Machine-learning estimates, not calculations

formula, functional, remark, work of separation [J/m²]
Ca(001) on MoB(110) (α-MoB structure), ML-predicted r2SCAN+rVV10, "this method has passed no lab check, and failed one on pairs that react", 2.3
orthorhombic FeAl3Si2(001)/cubic SrMg(100) interface, ML-predicted r2SCAN+rVV10, -, 2.6
orthorhombic HfTe5(010)/orthorhombic ZrGe2(010) interface, ML-predicted r2SCAN+rVV10, -, 1.05
Pa-3 PdAs2(100) on P21/m Ir4Si5(001), ML-predicted r2SCAN+rVV10, -, 2.1
hexagonal YB2(11-20)/hexagonal Re(10-10) interface, ML-predicted r2SCAN+rVV10, -, 3.97
Pm-3m TiRe(110) on I4/mmm TaNi2(110), ML-predicted r2SCAN+rVV10, -, 5.22
Fd-3m ScNi2(100) on Pm-3m LaSn3(111), ML-predicted r2SCAN+rVV10, -, 2.48
cubic Cu3TaS4(110)/orthorhombic Bi2SiO5(100) interface, ML-predicted r2SCAN+rVV10, -, 0.78
P6/mmm ThIr5(0001) on P63/m PrBr3(10-10), ML-predicted r2SCAN+rVV10, this method failed a lab check: work of separation, 0.78
cubic CdS(110)/monoclinic ZrS3(001) interface, ML-predicted r2SCAN+rVV10, -, 0.23
Pm-3m RbAu(100) on Fdd2 Au2O3(010), ML-predicted r2SCAN+rVV10, -, 1.86
TaN(10-10) [P-6m2]/A15 Nb3Te(110) interface, ML-predicted r2SCAN+rVV10, -, 3.56
hexagonal LaCu2(10-11)/orthorhombic CaAg(010) interface, ML-predicted r2SCAN+rVV10, -, 1.36
Pnnm CrB4(100) on P63/mmc Co(10-10), ML-predicted r2SCAN+rVV10, -, 4.98
B2 HoRh(100)/tetragonal ZrH2(101) interface, ML-predicted r2SCAN+rVV10, -, 2.89
B2 TbMg(111)/hexagonal WC(10-10) interface, ML-predicted r2SCAN+rVV10, -, 3.34